Estimates, from a fitted model

# ML-estimated Debye temperature [kelvin]; ML-estimated melting temperature T_m [kelvin]
Pt0.8Rh0.2, 258 1820
In1 Ir1 Zr1, 249 1942
Ca1 Ir2 Sn4, 231 1486
Rb0.15Cs2.85CoBr5, 124 790
B2Nb0.2V0.8, 1001 2941
Gd0.18Lu0.82MnSi, 345 1756
Ge1 Mg1 Sb14, 194 681
Bi2 Ga1 Pd1, 147 649
Ti2AlC0.66N0.34, 710 2285
C5 Rh2 Yb4, 272 1728
Pr0.9Sr0.1, 144 1084
Gd3Pt3Sb4, 224 1794
Ba1 Ce1 Mn1 O4 (I4/mmm), 372 1919
Mn0.7Cu0.3F2, 371 1179
B1 Co6 Mo6, 483 1712
As1.75P0.25O3, 259 644